Estimates for ideal, clean interfaces

Task: estimate the ML-r2SCAN+rVV10 result for a Ru2Si (010) [Pnma]/LiNbO2 (0001) [P6_3/mmc] junction (remark: this method failed a lab check: work of separation).
Answer: work of separation 1 J/m²

Task: estimate the ML-r2SCAN+rVV10 result for a PtSe2 (0001) [P-3m1]/HfGe2 (001) [Cmcm] junction.
Answer: work of separation 0.8 J/m²

Q: What does ML-r2SCAN+rVV10 give for a Ti5Al2C3 (0001) [R-3m]/Sr3SnO (100) [Pm-3m] junction?
A: The work of separation is 2.1 J/m².

Q: What does ML-r2SCAN+rVV10 give for La(111) on VN(001) (rock salt structure) (remark: this method has passed no lab check, and failed one on pairs that react)?
A: The work of separation is 2.2 J/m².

Q: What does ML-r2SCAN+rVV10 give for a CsCl (110) [Pm-3m]/PbS (100) [Fm-3m] junction?
A: The work of separation is 0.3 J/m².

Q: What does ML-r2SCAN+rVV10 give for a WC (10-11) [P-6m2]/V2AlC (0001) [P6_3/mmc] junction?
A: The work of separation is 5.2 J/m².

Q: What does ML-r2SCAN+rVV10 give for Al (001)/cubic perovskite-type KTaO3 (110) (remark: this method failed a lab check: a work of adhesion's change between two substrates)?
A: The work of separation is 1.1 J/m².

Q: What does ML-r2SCAN+rVV10 give for Ir (111)/B-terminated aluminium diboride-type NbB2 (0001) (remark: this method has passed no lab check, and failed one on pairs that react)?
A: The work of separation is 4.5 J/m².

Q: What does ML-r2SCAN+rVV10 give for Au (111)/rock salt-type TaC (001) (remark: this method has passed no lab check, and failed one on pairs that react)?
A: The work of separation is 1.8 J/m².

Task: estimate the ML-r2SCAN+rVV10 result for Pnma NiGe(001) on Pnma Pt2Ge3(001).
Answer: work of separation 3.1 J/m²

Q: What does ML-r2SCAN+rVV10 give for Hf(0001) on HfGeO4(001) (scheelite structure) (remark: this method failed a lab check: a work of adhesion's change between two substrates)?
A: The work of separation is 3.6 J/m².

Task: estimate the ML-r2SCAN+rVV10 result for an Al (110) [Fm-3m]/BiInO3 (110) [Pna2_1] junction (remark: this method failed a lab check: work of separation).
Answer: work of separation 1.8 J/m²